Source of all values: a machine-learned model estimating the named method's output, not calculations or measurements. Some random noise has been added.

For Pt in an interstitial position complexed with Cd at a substitutional site in α-Ge, surrogate HSE06 gives the association energy for neutral defects (positive = bound) as 1.4 eV.
Here the binding energy (positive if they attract) (between neutral defects) for Be on Si's site next to La on Si's site in diamond cubic Si (Fd-3m) is given by surrogate HSE06 as 1.91 eV.
With surrogate HSE06, the pairing energy (neutral defects, positive = bound) for a platinum–silver defect pair (Pt_i–Ag_Si) in zinc blende Si0.5Ge0.5 (compositionally ordered alloy) is 1.2 eV.
We consider an Au–Ag defect pair (Au$_{i}$–Ag$_{i}$) in diamond-cubic germanium (Fd$\bar{3}$m), for which the surrogate HSE06 E$_b$ (neutral defects, isolated defects minus complex) is 1.6 eV.
The binding energy E_b (positive = bound) for neutral pair from neutral constituents that surrogate HSE06 assigns to the (Cu_Si–F_Ge) defect complex in zinc-blende Si₀.₅Ge₀.₅ (an ordered alloy) is about 1.9 eV.
Checked the surrogate HSE06 binding energy (positive if they attract) (between neutral defects) for a vacancy of Si next to Mn on Si's site in zinc-blende SiGe (F-43m, an ordered alloy) and got 0.9 eV.
The binding energy Eb (positive means attraction) for neutral pair from neutral constituents obtained with surrogate HSE06 for Y on Si's site next to interstitial Zn in diamond cubic Si (Fd-3m) is 2.5 eV.
Using surrogate HSE06, we find that the interstitial detachment energy (cost of moving the added interstitial far from the cluster, all species neutral) for diamond cubic Si (Fd-3m) containing interstitial O attached to the Zn2V cluster is about 3.0 eV.
Property: interstitial trapping energy; system: the Cl_i defect bound to a vacancy with four Al on neighbouring lattice sites in Si (remark: all defects neutral); surrogate HSE06 value: 5.4 eV.
Evaluating the cumulative binding energy for the vacancy-dopant cluster NPV in diamond-cubic Ge (Fd$\bar{3}$m) (remark: all defects neutral) with surrogate HSE06 gives 2.98 eV.
System: interstitial Al next to interstitial B in zinc-blende SiGe (F-43m, an ordered alloy); functional: surrogate HSE06; Eb (neutral pair from neutral constituents, isolated defects minus complex): about 2.2 eV.
In surrogate HSE06, the binding energy (positive if they attract) (between neutral defects) associated with the (Au(i)–B(i)) defect complex in zinc-blende SiGe (F-43m, modeled as an ordered alloy) is 1.5 eV.
